Machine-learning estimates, not calculations

Q: What does ML-predicted hybrid DFT (HSE06) give for the (Be_Al + C_i) complex in theta-aluminum oxide?
A: The binding energy (positive if they attract) (Be_Al(-1) + C_i(-1) → Be_Al–C_i(-2)) is -0.18 eV.

Q: What does ML-hybrid DFT (HSE06) give for the (Pd_Si + O_i) complex in silicon (Si)?
A: The binding energy (positive if they attract) (between neutral defects) is 0.57 eV.

Q: What does ML-hybrid DFT (HSE06) give for the (Be_C + Ga_C) complex in carbon (C) [Fd-3m, no. 227]?
A: The binding energy (positive if they attract) (between neutral defects) is 4.57 eV.

Q: What does surrogate hybrid DFT (HSE06) give for the (Ba_Zr + La_Zr) complex in monoclinic zirconium dioxide?
A: The binding energy (positive if they attract) (Ba_Zr(+1) + La_Zr(0) → Ba_Zr–La_Zr(+1)) is 0.44 eV.